Surrogate-model predictions

diamond cubic Si [Fd-3m], Na on Si's site next to Pt on Si's site; surrogate HSE06 (remark: shallow levels aren't counted); transition level above valence band (-1/-2): 1.12 eV
tetragonal O2Zr, tantalum hopping between interstitial positions, q = +3; ML-estimated HSE06; migration barrier: 2.47 eV